Estimated by a model fitted to DFT

Within ML-estimated r²SCAN+rVV10, cubic Mo₃Ge (111) on a hexagonal NiAs (10-11) substrate is found to have a work of separation of 4.03 J/m².